# Approximate values from a learned model for real and hypothetical materials (not calculations)

1. Ti₃Po₆Sb₄As₃ [P6̄m2], (202̄1)-oriented surface: ML-r2SCAN E_surf 0.4 J m-2
2. AgIrY₂ [Fm3̄m], (100)-oriented surface: ML-r2SCAN E_surf 1.3 J m-2
3. Sc7FeI12 [R-3], (10-10) surface: ML-r2SCAN E_surf 0.1 J m-2
4. ordered Mg₀.₂₅Cd₀.₇₅Cl₂ [R3̄m], (0001)-oriented surface: ML-r2SCAN+rVV10 E_surf 0.1 J m-2